These calculated values have been blurred a little, so none is exact.

For migration of the Ta interstitial in 4H-SiC (neutral, unpaired electrons: 1), approximate HSE06 gives the barrier to migration along the (0 0 1) plane as 1.4 eV.
Our approximate HSE06 estimate of the barrier to migration along the (0 0 1) plane for migration of the S_O–V_O pair in rutile TiO2 (+2 charge state) is 1.8 eV.
The 3D migration energy barrier Em obtained with approximate r2SCAN for migration of the O interstitial in fcc Ag is about 0.54 eV.
As for migration of the Ge interstitial in zinc-blende ZnS (+2 charge state) (remark: The lowest form's or the saddle's largest moves, in the smaller cell and then in HSE06, add up to over 0.8 Å, so HSE06's value is less sure), the 3D migration energy barrier Em with approximate r2SCAN comes out at 0.02 eV.
Approximate HSE06 | Si migration by the vacancy mechanism in BAs (F-43m, zinc-blende, on B's site, paired with a vacancy of B, charge -2) | 3D migration energy barrier Em | about 4.2 eV
System: migration of the Pt interstitial in orthorhombic YF3 (neutral); functional: approximate HSE06; migration energy (Em) parallel to [0 1 0]: about 1.1 eV.
Evaluating the barrier to migration along the (0 0 1) plane for migration of the Sb_Si–V_Si pair in 4H-SiC (+1 charge state, unpaired electrons: 2) with approximate r2SCAN gives about 5.69 eV.
The approximate HSE06 value of the barrier to migration along the (0 0 1) plane for migration of the B_Al–V_Al pair in wurtzite AlN (-3 charge state) is 2.34 eV.
In the approximate r2SCAN description of migration of the Ni interstitial in diamond-cubic Ge (neutral), the 3D migration energy barrier Em is about 0.25 eV.
Q: What is the approximate r2SCAN 3D migration energy barrier Em for Sb migration by the interstitial mechanism in CdTe (F-43m, zinc-blende, charge +3)? A: 0.71 eV.
With approximate r2SCAN, the 3D migration energy barrier Em for migration of the Pd interstitial in rhombohedral LiTaO3 (+2 charge state, unpaired electrons: 2) (remark: If the spin changes on the way, to 0 unpaired electrons, the barrier in r2SCAN could be as low as 1.75 eV; If the spin changes on the way, to 0 unpaired electrons, the barrier in HSE06 could be as low as 1.71 eV) is 2.3 eV.
With the approximate r2SCAN functional, the 3D migration energy barrier Em for Cu migration by the interstitial mechanism in SiC (P63mc, 4H, charge +1) works out to about 1.3 eV.
What does approximate r2SCAN give for the 3D migration energy barrier Em of migration of the Ga interstitial in garnet Y3Al5O12 (+1 charge state)? 0.7 eV.
In approximate HSE06, the 3D migration energy barrier Em associated with Al migration by the vacancy mechanism in GaAs (F-43m, zinc-blende, on Ga's site, paired with a vacancy of Ga, charge -3) is 2.37 eV.
The table lists the approximate HSE06 barrier to migration along the (0 0 1) plane for migration of the Cu interstitial in corundum Al2O3 (+1 charge state) as about 2.21 eV.
